Estimated by a model fitted to DFT

formula & symmetry & case & theory & remark & result \\
\hline
sapphire (Al2O3) & - & substitutional Ga on the Al site with a single Co interstitial as its nearest neighbour & ML-HSE06 & - & binding energy (positive if they attract) (Ga_Al(-2) + Co_i(0) → Ga_Al–Co_i(-2)) 1.12 eV \\
Ti & P63/mmc & substitutional Sb on the Ti sublattice diffusing with a Ti vacancy, hcp & estimated r2SCAN & - & energy barrier for diffusion (excluding formation) 0.72 eV \\
bixbyite Sc2O3 & - & Nb_Sc substitution paired with interstitial F & surrogate HSE06 & - & binding energy (positive if they attract) (Nb_Sc(+2) + F_i(0) → Nb_Sc–F_i(+2)) -0.01 eV \\
Si-I & - & Cl_i-Li_i pair & ML-estimated HSE06 & - & binding energy, neutral complex from neutral partners 0.68 eV \\
rutile GeO2 & - & +3 state of diffusing In interstitials & surrogate r2SCAN & - & energy barrier for diffusion (excluding formation) 0.68 eV \\
HfZrO4 & Pc & 1NN complex of W occupying one Zr site with the Zn-on-Hf substitution, an ordered alloy & ML-predicted HSE06 & shallow levels aren't counted & ε(0/-1) − E_V 3.56 eV \\
rutile SnO2 & - & 1NN complex of Si at a site normally held by O with the Si-on-Sn substitution & estimated HSE06 & shallow levels aren't counted & +2/0 level, VBM-referenced 2.51 eV \\
YF3 & - & +2 state of Pd_int, orthorhombic & ML-r2SCAN & - & migration barrier 1.85 eV \\
bixbyite In2O3 & Ia-3 & F substituting for O beside Ca at an In site & ML-estimated HSE06 & - & binding energy of the 0 complex 0.73 eV \\
monoclinic HfO2 & - & I_O-Si_Hf pair & ML-HSE06 & - & binding energy (Fermi level at the conduction band's bottom) 0.96 eV \\
bulk 2H-WSe2 & - & interstitial Se beside a Re atom occupying a W site & ML-HSE06 & shallow levels aren't counted & transition level above valence band (+1/0) 1.01 eV \\
hexagonal La2O3 & - & Mg-on-La substitution paired with the Na-on-La substitution at nearest-neighbour distance & ML-predicted HSE06 & shallow levels aren't counted & transition level above valence band (-1/-3) 1.42 eV \\
α-quartz SiO2 & - & single O vacancy as a nearest neighbour of an extra Si atom between lattice sites & surrogate HSE06 & - & reaction energy gain for v_O(0) + Si_i(-1) → v_O–Si_i(-1) 1.64 eV \\
SiGe, ordered as zinc blende (the real alloy is random) & - & F_Ge-Ni_i complex & ML-predicted HSE06 & - & binding energy of the neutral pair 1.06 eV \\
CuAu-type InGaAs2 & - & Ca_Ga-Li_In complex, an ordered alloy & ML-estimated HSE06 & shallow levels aren't counted & transition level below conduction band (0/-1) 0.48 eV \\
zinc-blende InP & - & P-site C with an adjacent P vacancy, q = 0 & ML-estimated HSE06 & - & kinetic barrier to long-range diffusion 2.31 eV \\
SnO & P4/nmm & interstitial Mn diffusion, tetragonal, charge +2 & surrogate r2SCAN & - & rate-limiting migration barrier 0.64 eV \\
wurtzite GaN & P63mc & Y on the Ga sublattice as a nearest neighbour of Fe on the Ga sublattice & ML-HSE06 & - & binding energy for E_F pinned at mid-gap 0.07 eV \\
bixbyite Y2O3 & - & nearest-neighbor pair of tungsten replacing an yttrium atom and indium in place of one yttrium atom & ML-predicted HSE06 & shallow levels aren't counted & energy of the +1/0 transition below the conduction band bottom 1.2 eV \\
GaSb & - & -1 state of B_i, zinc-blende & ML-estimated r2SCAN & - & migration barrier 0.72 eV \\
zircon (ZrSiO4) & - & Cu substituting for Si and Y occupying one Zr site side by side & surrogate HSE06 & shallow levels aren't counted & E(-2/-3) − E_VBM 2.62 eV \\
β-Ga2O3 & - & nearest-neighbor pair of a lithium atom at an interstitial site and a V_O vacancy & ML-HSE06 & - & charge-neutral pair binding energy 0.17 eV \\
Au & Fm-3m & Co_Au–V_Au complex, fcc & ML-estimated r2SCAN & - & long-range migration barrier 0.72 eV \\
zinc-blende CdTe & - & phosphorus atom occupying a tellurium site next to zinc substituting for cadmium & ML-HSE06 & - & binding energy (positive if they attract) (P_Te(+1) + Zn_Cd(0) → P_Te–Zn_Cd(+1)) 0.16 eV \\